Learned estimates of DFT results for possibly hypothetical materials:

With ML-r2SCAN+rVV10, we obtain for cubic RbCaF₃(110) on top of orthorhombic Sb₂Se₃(100) an interface dipole of -0.15 eV. Calculations on orthorhombic FeSe₂(010) on top of α-AlAsO₄(101̄2), fit 2 with ML-r2SCAN+rVV10 yield an interface dipole of -1.62 eV. With ML-r2SCAN+rVV10, we obtain for P4/mmm CoPt(100) on Pnma GeS(100) an interface dipole of 0.45 eV. Calculations on Pca21 Bi2MoO6(110) on I41/amd TaBO4(110) with ML-r2SCAN+rVV10 yield an interface dipole of -1.67 eV. With ML-r2SCAN+rVV10, we obtain for tetragonal TiGa₃(112) on top of tetragonal SrS₂(112) an interface dipole of 0.92 eV. With ML-r2SCAN+rVV10, we obtain for P6/mmm LaZn5(10-10) on Fd-3m Si(100) an interface dipole of -0.89 eV. Calculations on orthorhombic YSi(001) on top of orthorhombic Si₂CN₄(100) with ML-r2SCAN+rVV10 yield an interface dipole of -1.33 eV. With ML-r2SCAN+rVV10, we obtain for rhombohedral KLaTe₂(101̄4) on top of hexagonal CaAgP(101̄0) an interface dipole of -0.18 eV. Calculations on tetragonal BaO₂(001) on top of monoclinic ZnAs₂(100) with ML-r2SCAN+rVV10 yield an interface dipole of -0.75 eV. With ML-r2SCAN+rVV10, we obtain for tetragonal Ti₅Si₄(001) on top of half-Heusler VFeSb(110), fit 2 an interface dipole of -0.34 eV. With ML-r2SCAN+rVV10, we obtain for P63/mmc Ru(10-10) on I-42m Cu2CdSnS4(001) an interface dipole of 0.06 eV. With ML-r2SCAN+rVV10, we obtain for tetragonal ZrO₂(100) on top of monoclinic HfZrO₄(102̄) [ferroelectric hafnia (210)] an interface dipole of -0.73 eV. With ML-r2SCAN+rVV10, we obtain for trigonal SiO₂(011̄1) on top of monoclinic Nb₂O₅(111) an interface dipole of 1.90 eV. Calculations on tetragonal TaAs(001) on top of hexagonal InN(101̄0), fit 3 with ML-r2SCAN+rVV10 yield an interface dipole of 0.03 eV. Calculations on F-43m InSb(111)A on P63/mmc InSe(0001) with ML-r2SCAN+rVV10 yield an interface dipole of -0.13 eV. With ML-r2SCAN+rVV10, we obtain for rhombohedral Al₂O₃(011̄2) on top of monoclinic Ta₂O₅(100) an interface dipole of -1.06 eV. With ML-r2SCAN+rVV10, we obtain for tetragonal ZrO₂(001) on top of tetragonal AlInP₂(100) [zincblende (110)] an interface dipole of -0.71 eV. With ML-r2SCAN+rVV10, we obtain for tetragonal AlGaAs₂(100) [zincblende (110)] on top of chalcopyrite CuAlTe₂(110) an interface dipole of 0.10 eV. With ML-r2SCAN+rVV10, we obtain for cubic ZnSe(100) on top of orthorhombic SnS(100) an interface dipole of 0.80 eV. Calculations on trigonal Ta₂C(0001) on top of cubic CdF₂(110) with ML-r2SCAN+rVV10 yield an interface dipole of 1.28 eV. Calculations on monoclinic PbTi₃O₇(001) on top of tetragonal CaO₂(001) with ML-r2SCAN+rVV10 yield an interface dipole of 0.69 eV. With ML-r2SCAN+rVV10, we obtain for MoSi2-type TaNi₂(110) on top of cubic RbCl(100) an interface dipole of 2.54 eV. With ML-r2SCAN+rVV10, we obtain for C15 ZrW₂(110) on top of cubic Rb₂Te(110), fit 3 an interface dipole of 2.14 eV. Calculations on Fd-3m PrPt2(100) on Pnma Sb2Se3(100) with ML-r2SCAN+rVV10 yield an interface dipole of -1.30 eV. Calculations on cubic Li₂Te(111) on top of cubic Cu₃TaS₄(100) with ML-r2SCAN+rVV10 yield an interface dipole of 0.05 eV. Calculations on hexagonal InGaO₃(0001) on top of tetragonal Ba₂PbO₄(001) with ML-r2SCAN+rVV10 yield an interface dipole of 1.85 eV. With ML-r2SCAN+rVV10, we obtain for cubic ZrO₂(111) on top of cubic CsH(111) an interface dipole of 0.75 eV. With ML-r2SCAN+rVV10, we obtain for hexagonal SrCuAs(101̄0) on top of tetragonal BaS₃(001), fit 2 an interface dipole of -0.89 eV. With ML-r2SCAN+rVV10, we obtain for hexagonal BeO(112̄0) on top of tetragonal ZrO₂(001) an interface dipole of -0.03 eV. Calculations on cubic PbTiO₃(100) on top of rhombohedral YOF(0001) with ML-r2SCAN+rVV10 yield an interface dipole of 0.05 eV. Calculations on Fd-3m Si(100) on R-3m Ge4As2Te7(0001) with ML-r2SCAN+rVV10 yield an interface dipole of 0.34 eV. With ML-r2SCAN+rVV10, we obtain for R-3c Al2O3(01-12) on Immm LiC(101) an interface dipole of 1.18 eV.